# Neural-network predictions for real and hypothetical materials (not simulated directly)

ML-HSE06+SOC predicts that Si0.40625Ge0.59375/Si0.34375Ge0.65625 on a (001) Si0.09375Ge0.90625 substrate (remark: this method failed a lab check) has an electron barrier from the first layer into the second of 0.06 eV.